Learned estimates of DFT results for materials that may not exist:

| formula | space group | functional | spin-splitting energy ΔE (VB) [meV] |
|---|---|---|---|
| LuTiLa2O8 | P2/c | ML-r2SCAN + spin-orbit coupling | 0.00 |
| ZrF4 (zirconium(IV) fluoride) | Ccce | ML-r2SCAN + spin-orbit coupling | 0.00 |
| RaSnSe3 | Pnma | ML-r2SCAN + spin-orbit coupling | 0.00 |
| Ba2HfS5 | P2 | ML-r2SCAN + spin-orbit coupling | 0.08 |
| Li2In2SnSe6 | Cc | ML-r2SCAN + spin-orbit coupling | 0.72 |
| Ce4ThO10 | I4/m | ML-r2SCAN + spin-orbit coupling | 0.00 |
| CaLa4Al4Se14 | P21/c | ML-r2SCAN + spin-orbit coupling | 0.00 |
| C5H5N5O2 | P-1 | ML-r2SCAN + spin-orbit coupling | 0.00 |